Machine-learning estimates, not calculations

surrogate HSE06 run on 4H-SiC (space group P63mc), first-neighbour pair formed by a single Be atom replacing Si and a single Re atom replacing C finished: neutral-state association energy = 6.1 eV